Calculated results with some random noise added

2H-WSe2, O-on-Se substitution adjacent to substitutional Ta on the W site; approximate HSE06; association energy for O_Se(0) + Ta_W(-1) + h⁺ → O_Se–Ta_W(0) 0.36 eV
litharge-type SnO, As interstitial in charge state -1; approximate HSE06; long-range migration barrier (within the (0 0 1) plane) 1.53 eV
HfO2 (Pca21), nearest-neighbor pair of Ti substituting for Hf and a N atom occupying an O site; approximate HSE06; neutral binding energy 0.17 eV
wurtzite AlN, first-neighbour pair formed by the B_Al substitutional defect and a single C atom replacing N; approximate HSE06; depth of the +2/0 level below the CBM 4.4 eV
β-Ga2O3, Be atom occupying a Ga site next to a Ge_Ga substitution; approximate HSE06; binding energy for E_F pinned at the conduction band's bottom 0.29 eV
α-quartz SiO2, complex of the Na_i defect and a single B atom replacing Si at nearest-neighbour separation; approximate HSE06 (remark: the host may rearrange around B_Si–Na_i(-2); some electrons of B_Si–Na_i(-2) may be the host's own; the host may rearrange around Na_i(-1)); energy gain upon B_Si(-1) + Na_i(-1) → B_Si–Na_i(-2) -0.33 eV
2H-MoS2 (P63/mmc), single Re atom replacing Mo paired with Se at a site normally held by S at nearest-neighbour distance; approximate HSE06 (remark: the donor level of Re_Mo is probably too deep); energy gain upon Re_Mo(+1) + Se_S(0) → Re_Mo–Se_S(+1) 0.22 eV
hafnon, HfSiO4, N in place of one O atom next to Ti in place of one Hf atom; approximate HSE06; binding energy of the complex formed via N_O(+2) + Ti_Hf(0) → N_O–Ti_Hf(+2) 0.55 eV